Surrogate-model predictions

[ML-HSE06] α-quartz SiO2 in P3221, B on Si's site next to interstitial C: binding energy in the neutral charge state = 4.5 eV
[ML-HSE06] monoclinic HfO2, H_i interstitial beside interstitial Cu: neutral binding energy = 3.17 eV
[estimated HSE06] α-Al2O3, Mn substituting for Al paired with a H_i interstitial: complex binding energy with E_F at the valence band's top = -0.73 eV
[estimated HSE06] monoclinic Ga2O3, Mo-on-Ga substitution adjacent to C substituting for O: fixed-charge binding energy (q = +2) = 0.69 eV
[estimated HSE06] bixbyite In2O3 in Ia-3, nearest-neighbor pair of an extra, interstitial H atom and interstitial Cu: fixed-charge binding energy for Cu_i(+2) + H_i(+1) → Cu_i–H_i(+3) = -0.56 eV
[ML-predicted HSE06] β-Si3N4, As substituting for Si directly beside the Si monovacancy: binding energy (positive if they attract) (As_Si(+1) + v_Si(-2) → As_Si–v_Si(-1)) = 1.83 eV
[estimated HSE06] bulk 2H-WS2, first-neighbour pair formed by Ti on the W sublattice and an empty W lattice site: binding energy (positive if they attract) (between neutral defects) = 0.81 eV
[surrogate HSE06] 4H-SiC in P63mc, extra, interstitial C atom paired with a Cu interstitial: association energy for C_i(-1) + Cu_i(+1) → C_i–Cu_i(0) = 1.9 eV
[surrogate HSE06] alpha-Ge, Cu interstitial paired with a H atom at an interstitial site: reaction energy gain for Cu_i(+1) + H_i(-1) → Cu_i–H_i(0) = 1 eV
[surrogate HSE06] silicon, Ag on Si's site next to Ge on Si's site: stabilization energy of the pair in Ag_Si(-1) + Ge_Si(0) → Ag_Si–Ge_Si(-1) = 0.11 eV
[ML-HSE06] wurtzite ZnO, first-neighbour pair formed by the Cd-on-Zn substitution and Ga occupying one O site: equilibrium binding energy at mid-gap = 0.4 eV
[ML-predicted HSE06] bixbyite Y2O3, C occupying one O site and In on the Y sublattice on neighbouring sites: energy released by the reaction C_O(+4) + In_Y(0) → C_O–In_Y(+4) = 1.12 eV
[ML-estimated HSE06] zinc-blende GaAs in F-43m, N substituting for As immediately neighbouring interstitial C: binding energy (positive if they attract) (between neutral defects) = 1.25 eV
[ML-HSE06] GaSb-I, nearest-neighbour configuration of Mg substituting for Ga and Ni at an interstitial site: association energy for Mg_Ga(-1) + Ni_i(0) + h⁺ → Mg_Ga–Ni_i(0) = 0.27 eV
[ML-predicted HSE06] molybdenite (MoS2) in P63/mmc, first-neighbour pair formed by substitutional Hf on the Mo site and Zn at a site normally held by Mo: energy lowering upon pairing, Hf_Mo(0) + Zn_Mo(0) → Hf_Mo–Zn_Mo(0) = 0.62 eV
[estimated HSE06] wurtzite AlN in P63mc, Ni on Al's site next to interstitial Cl: stabilization energy of the pair in Ni_Al(-1) + Cl_i(-1) → Ni_Al–Cl_i(-2) = 0.2 eV
[ML-predicted HSE06] CuAu-I ordered InGaAs2 in P-4m2, Cu at a site normally held by In paired with the Al-on-Ga substitution at nearest-neighbour distance, an ordered alloy: binding energy (positive if they attract) (Fermi level at the conduction band's bottom) = -0.03 eV
[ML-estimated HSE06] zinc-blende InP in F-43m, extra, interstitial nickel atom beside an Y_In substitution: binding energy (positive if they attract) (Fermi level at mid-gap) = 0.14 eV
[estimated HSE06] HfZrO4 in Pc, complex of Mn on the Zr site and a H interstitial, an ordered alloy: binding energy (positive if they attract) (Fermi level at the host's own trapped hole's level) = -0.14 eV
[ML-predicted HSE06] zircon (ZrSiO4), Sn-on-Si substitution in the first coordination shell of the As_Si substitutional defect: binding energy (Fermi level at the valence band's top) = -0.02 eV
[surrogate HSE06] m-ZrO2, W substituting for Zr and Al substituting for Zr on neighbouring sites: energy gain upon Al_Zr(-1) + W_Zr(+1) → Al_Zr–W_Zr(0) = 0.41 eV
[surrogate HSE06] cuprite Cu2O, Mg occupying one Cu site directly beside a single Sn atom replacing Cu: neutral-state association energy = 0.73 eV
[ML-HSE06] InGaZnO4 in P2/m, K_Ga-Sn_In pair, an ordered alloy: binding energy (positive if they attract) (between neutral defects) = 2.4 eV
[estimated HSE06] zinc-blende GaP in F-43m, complex of a La_Ga substitution and a S_P substitution: neutral complex dissociation energy = 0.24 eV
[estimated HSE06] rutile GeO2, Y atom occupying a Ge site paired with a F_i interstitial: binding energy (positive if they attract) (Fermi level at the valence band's top) = 0.93 eV
[estimated HSE06] wurtzite GaN, substitutional O on the N site and one Zr atom in place of a host Ga atom side by side: binding energy (positive if they attract) (O_N(+1) + Zr_Ga(+1) → O_N–Zr_Ga(+2)) = -0.49 eV
[surrogate HSE06] rhombohedral LaAlO3 in R-3c, C on Al's site next to interstitial C: energy lowering upon pairing, C_Al(+1) + C_i(+4) → C_Al–C_i(+5) = 1.57 eV
[surrogate HSE06] anatase (TiO2), Cu interstitial beside interstitial Be: pair binding energy (Be_i(+2) + Cu_i(+2) → Be_i–Cu_i(+4)) = -0.31 eV
[surrogate HSE06] tetragonal SrTiO3, Ga_Ti-Mg_Ti complex: binding energy, neutral complex from neutral partners = 0.45 eV